Surrogate-model predictions

Calculations on I-43m Pd16S7(110) on F-43m CdSe(110) with estimated r²SCAN+rVV10 (remark: this method failed a lab check: work of separation) yield a work of interfacial separation of 1.31 J/m².
Calculations on Fm-3m Cs2TeCl6(110) on Fm-3m GeTe(110) with estimated r²SCAN+rVV10 yield a work of interfacial separation of 0.24 J/m².
With estimated r²SCAN+rVV10, we obtain for bcc radium(100) on C49 zirconium disilicide (001) a work of interfacial separation of 1.09 J/m².
With estimated r²SCAN+rVV10, we obtain for Cu3Au(111)/layered boron nitride-type boron nitride (0001) (remark: this method failed its lab check) a work of separation (WoS) of 0.47 J/m².